Estimates, from a fitted model

Table. ML-estimated band gap [eV].
La₀.₇₈₄Pr₀.₁₉₆FeO₃, 2.2
BaNa₀.₈Rb₀.₂B₅O₉, 4.5
EuLi2SiS4, 2.7
NiAl₂Se₄, 1.3
Zr₀.₉₁Ge₀.₀₉O₃, 4.3
Sn₂SbO₀.₉Cd₁.₁I₃, 1.4
Zn2.03Cd0.97P2, 1.1
Zn₂Ta₂O₇, 4.0
Rh₂TlNbS₆, 1.1
Lu2Tl4Te2O9, 2.9
Sc₆Ca₂O₁₁, 5.5
PrKS₂O₆, 5.5
MgTi₁.₈₄Sn₀.₁₆V₂O₁₀, 2.5
GaAs₁₅, 0.80
BeNiS2, 0.68
Mn0.97Cd0.03C2S2N2, 4.2
Cu₁.₆₁₆₈Ag₀.₁₀₃₂Zn₁.₁₆Sn₀.₉₉Se₄, 1.0
HfSr₂Te₂S₂, 1.1
CuAl₀.₂In₀.₈S₂, 1.7
W₃Zn₂Ca₃O₁₄, 3.8
EuCdGe₀.₉₇Sb₀.₀₃S₄, 2.5
Cu₄Cl₂O₃, 1.8
Ca₀.₈₃Sr₀.₁₇GeSiO₅, 6.0
MnS0.2Te1.8, 0.67
Hg3Bi2(SeCl4)2, 3.1
Mg₃Bi₁.₅Sb₀.₅, 0.13
Cu0.16Ag0.84In5S8, 1.6
Li₁.₈Na₀.₂B₂Se₅, 2.5
K3Zn(AlO2)5, 5.7
Zn2CdSe3, 2.3
CsPb0.1Ge0.9Cl3 [R3m], 3.1
Ni0.39Mn0.61Yb2O4, 3.0